Estimates for ideal, clean interfaces

Crystal, Functional, Separation work [J/m2]
cubic YH₂(111) grown on cubic YPt₂(100), ML-r2SCAN+rVV10, 2.2